The numbers that follow are not calculations or measurements: all are machine-learned estimates of what the specified method would give. Some random noise has been added.

The short answer is that the surrogate r2SCAN+rVV10 interfacial work of separation for Cu(001) in contact with FeSi-type CoSi(110) across an interface containing nitrogen at a coverage of 0.56 ML (remark: this method has passed no lab check, and failed one on pairs that react) is 1.8 J m-2.
Q: What is the surrogate r2SCAN+rVV10 relaxed work of separation (cost per unit area of detaching the film, with the impurity on the more favourable face) for Bi(0001) on monoclinic tungsten trioxide-type WO3(-101) with 7.1e14 chlorine atoms per square centimetre between them (remark: this method failed a lab check: a work of adhesion's change between two substrates)? A: 0.4 J m-2.
With the surrogate r2SCAN functional, the relaxed work of separation (cost per unit area of detaching the film, with the impurity on the more favourable face) for Ir(001) in contact with lithium metasilicate-type Li2SiO3(100) across an interface containing 2.7e14 chlorine atoms per square centimetre (remark: not checked against measurements) works out to 0.02 J m-2.
Using surrogate r2SCAN+rVV10, we find that the relaxed interfacial work of separation for TiSi2(111) (C54 type) covered first with silicon at a dose of 6.7e14 cm^-2 and then with Al(001) (remark: this method has passed no lab check, and failed one on pairs that react) is about 1.59 J m-2.
Turning to the Cu(111)/In2O3(0001) (corundum type) boundary decorated with chromium at a coverage of 1/2 ML (remark: not checked against measurements), the surrogate r2SCAN work of adhesion (energy per area to part the interface into relaxed surfaces, leaving the impurity where the energy is lower) amounts to about 2.33 J m-2.
With the surrogate r2SCAN+rVV10 functional, the relaxed work of separation (impurity left on the energetically preferred surface) for bixbyite-type Sc2O3(110) covered first with 7.3e14 atoms/cm² of oxygen and then with W(110) (remark: this method failed a lab check: a work of adhesion's change between two substrates) works out to 1.5 J m-2.
Modelling La(001) on anti-CdI2-type Nb2C(01-11) with a sheet density of 1.2e15 magnesium atoms per cm² trapped beneath the film (remark: not checked against measurements) with surrogate r2SCAN, one finds that the relaxed adhesion energy (work per area to split the interface, minimized over which surface keeps the impurity) is 1.56 J m-2.
The relaxed separation work obtained with surrogate r2SCAN+rVV10 for the Zn(0001)-on-V-terminated A15-type V3Si(111) interface carrying a sheet density of 6.6e14 boron atoms per cm² (remark: this method has passed no lab check, and failed one on pairs that react) is 2.8 J m-2.
In surrogate r2SCAN, the relaxed work of separation (cost per unit area of detaching the film, with the impurity on the more favourable face) associated with a layer of RuAl(110) on a substrate of WC-terminated ζ-Fe2N-type W2C(110) with chlorine impurities at 1.3e15 cm⁻² sandwiched between them (remark: not checked against measurements) is 1.70 J m-2.
According to surrogate r2SCAN, the impurity-modified work of separation for the Co(0001)/SrO-terminated cubic perovskite-type SrTiO3(001) junction incorporating sulfur at a coverage of 0.20 ML (remark: not checked against measurements) equals 0.35 J m-2.
We consider the Mo(110)/X1 oxyorthosilicate-type La2SiO5(100) stack with 7.6 boron atoms per square nanometre between the layers (remark: not checked against measurements), for which the surrogate r2SCAN relaxed work of separation (cost per unit area of detaching the film, with the impurity on the more favourable face) is 0.83 J m-2.
